Learned estimates of DFT results for possibly hypothetical materials (not simulated directly)

At the ML-r2SCAN+rVV10 with HSE06 band edges level, ML PbI₂ supported on ZrSiTe (remark: this method failed a lab check) shows a Schottky barrier to the conduction band of 0.7 eV.
According to ML-HSE06 + spin-orbit coupling, the InGaN (In fraction 0.0625)/In₀.₀₆₂₅Al₀.₈₁₂₅Ga₀.₁₂₅N interface, strained to Al₀.₀₆₂₅Ga₀.₉₃₇₅N (0001) (remark: this method failed a lab check) has a valence-band offset (first layer minus the second layer) of 0.6 eV.
At the ML-r²SCAN level, a neutral In vacancy in YAl2In2Pd (space group R-3m) (In-rich) shows a defect formation enthalpy ΔHf of 0.9 eV.
At the ML-r²SCAN level, Pt7Rh3 (space group C2/m) shows an estimated energy band gap of 0.0 eV.